Learned estimates of DFT results for real and hypothetical materials (not simulated directly).

When Ti2Zn5O10 in #9 is calculated with ML-r²SCAN+U and PBEsol+U, the integrated IR intensity (strongest peak) is 1601 km/mol.
We ran ML-r²SCAN+rVV10 shifted to the HSE06 gap on CH7Br5O3 in #2 and found that its estimated E_onset − E_g is 0.10 eV.
We ran ML-r2SCAN on MoV5 in #2 and found that its elastic stiffness C13 is 136 GPa.
We ran ML-r2SCAN on Sr5MgAg6 in Immm and found that its density of states at the Fermi level is 0.7 per eV per atom.